Estimates, from a fitted model

For each compound: ML-estimated band gap [electron-volts]; ML-estimated indentation hardness [GPa]; ML-estimated dielectric constant; ML-estimated high-frequency permittivity; ML-estimated formation energy [eV atom⁻¹]
Co0.07Ru0.93O2 0.57 17 15.8 14.4 -1.10
Cs2Ba3Sb4Se14 1.65 1.1 16.6 6.7 -0.93
Mo3Cs3PO13 3.12 2.9 8.7 3.16 -2.24
ZnFe0.4Co1.6O4 1.70 11 11.4 5.5 -1.57
TaGeS4 1.40 2.8 15.8 8.7 -0.77
Ge0.1Pb0.6Se0.9S0.4 0.99 1.0 41.6 10.2 -0.36
IrRb2Br6 1.49 0.8 6.8 4.39 -1.15
Ba1.94Sr0.06CuP2O8 3.00 6.0 7.0 2.75 -2.77
AlP0.1As0.9 2.15 5.9 10.2 8.0 -0.62
Ba2V1.5P0.5O7 (space group P-1) 3.14 3.9 10.2 3.41 -3.02
ZnIn2Te0.68Se3.32 1.72 1.8 10.6 6.9 -0.67
Ta6Sb3PO25 4.00 9 25.2 4.02 -2.56
Cu0.99Ag0.01BiP2Se6 1.24 1.5 17.7 10.3 -0.22
Mo0.99Pt0.01S2 1.83 5.5 12.5 12.5 -0.98
MnEu2Yb4O10 3.04 9 18.3 4.37 -3.41
HfS1.56Te0.44 1.11 2.0 28.4 8.3 -1.61